Estimated by a model fitted to DFT

Compound, Space group, Case, Functional, Result
monoclinic InGaZnO4, P2/m, "silicon-for-gallium substitution neighboring a boron-for-gallium substitution, an ordered alloy", surrogate HSE06 hybrid DFT, binding energy (positive = bound) for neutral pair from neutral constituents 0.19 eV
cassiterite (SnO2), -, lithium interstitial neighboring a silicon-for-tin substitution, estimated HSE06 hybrid DFT, binding energy (positive = bound) for Si_{Sn}^{•} + Li_{i}^{•} -> (Si_{Sn}-Li_{i})^{••} 0.03 eV
diamond cubic Si, Fd-3m, interstitial Cl next to interstitial Na, ML-predicted HSE06 hybrid DFT, binding energy (positive = bound) for Cl_{i}^{•} + Na_{i}^{•} -> (Cl_{i}-Na_{i})^{••} -0.06 eV
wurtzite AlN, P63mc, "C on Al's site next to interstitial vanadium (V, which isn't a vacancy)", ML-HSE06 hybrid DFT, binding energy (positive = bound) for C_{Al}′′ + vanadium_{i}^{×} -> (C_{Al}-vanadium_{i})′′ 4.63 eV